Compound	Space group	Method	Conduction-band effective mass [m0]
InAsO₃	#12	ML-DFT-r2SCAN	0.59
actinium oxide (Ac₂O₃)	#206	ML-DFT-r2SCAN	0.46
Ag4(SeO4)Te	P213	ML-DFT-r2SCAN	0.30
C₂₀H₁₈N₈NiGa₄	#2	ML-r²SCAN+rVV10	6.9
K2CuVSe2S2	P-1	ML-DFT-r2SCAN	4.0
PrEr₃S₆	#11	ML-DFT-r2SCAN	0.67
NaAlSe2	R-3m	ML-DFT-r2SCAN	0.40
La2NaGaTe5	Cmc21	ML-r²SCAN+rVV10	0.33
tin carbide (SnC)	#160	ML-r²SCAN, without spin-orbit coupling, over all directions	0.162
CeSeO₅	#15	ML-DFT-r2SCAN	37
Cs2PtAs2O6	P-3	ML-r²SCAN+rVV10	2.11
K5IO6	C2/m	ML-DFT-r2SCAN	0.56
Li₂GaTcH₂I₆Br₅	#148	ML-r²SCAN+rVV10	5.9
KNaMnO₃	#15	ML-r²SCAN+U	3.5
As₁₀H₁₀BiBr₅P₂	#2	ML-r²SCAN+rVV10	1.29
Rb₂MnCl₄F₂	#14	ML-r²SCAN+U+rVV10	6.4
Cs2HgNiCl6	Fm-3m	ML-r²SCAN+U+rVV10	0.32
Ca₇Si₂B₃RhO₁₇	#166	ML-DFT-r2SCAN	3.9
Na₄CdOF₄	#60	ML-DFT-r2SCAN	0.50
SrIn2Si2O8	P-3c1	ML-DFT-r2SCAN	0.46
BaCaZnP2	Cmc21	ML-r²SCAN+rVV10	0.36
RbK2NpCl6	P21/c	ML-r²SCAN+U+rVV10	35
C₁₅H₁₂ClSb₃O	#4	ML-r²SCAN+rVV10	3.3
Sr₃Lu₂WO₉	#14	ML-DFT-r2SCAN	1.53